Crystal	Symmetry	System	Functional	Remark	Result
LaLuSnO6	P-31c	-	ML-DFT (r2SCAN)	-	effective mass of a hole (m*<sub>h</sub>) 4 m_0
Mg3IrZn8	R3m	-	ML-DFT (r2SCAN)	-	elastic shear modulus 63 GPa
LiSnP	P63mc	-	ML-DFT (r2SCAN)	-	E<sub>form</sub> -0.4 eV atom⁻¹
crystalline V<sub>3</sub>AlN<sub>4</sub>/amorphous SiO<sub>2</sub>	-	-	ML-DFT (r2SCAN)	a learned potential made the glass; this method failed a lab check	effective workfunction Φ<sub>eff</sub> 3.7 eV
amorphous 82Al<sub>2</sub>O<sub>3</sub>-18Ga<sub>2</sub>O<sub>3</sub> (mol%)	-	-	ML-DFT (r2SCAN)	a learned potential made the glass	static relative permittivity 9
a-Fe<sub>55</sub>B<sub>17</sub>P<sub>25</sub>Zr<sub>3</sub>	-	-	ML-DFT (r2SCAN)	a learned potential made the glass	energy of formation -0.1 eV atom⁻¹
Y4SeS5	C2/m	-	ML-DFT (r2SCAN)	-	average lattice thermal conductivity κ<sub>L</sub> at 300 K without isotope scattering (Boltzmann transport equation, r2SCAN) 4 W m⁻¹ K⁻¹
CuCd4O5	C2/m	(10-2) surface	ML-r²SCAN+U	-	E<sub>vac</sub> − E<sub>VBM</sub> 4.9 eV
amorphous Bi16In12S4Se68	-	-	ML-r²SCAN with HSE06's shift	a learned potential made the glass; this method failed a lab check	predicted Tauc bandgap E<sub>g</sub> 1.3 eV
lanthanum diarsenide	P2<sub>1</sub>/c	oxygen substituting for arsenic, at the defect's most favorable μ limit	ML-r²SCAN+rVV10 with HSE06 band edges	further charges may be stable	formation energy with the Fermi level at midgap 1.8 eV
Sr3LaO4	C2/m	neutral O vacancy, O-rich	ML-DFT (r2SCAN)	-	energy of formation 7.0 eV
GeOSTi	R3m	-	ML-r²SCAN+rVV10	-	predicted electronic band gap 0.0 eV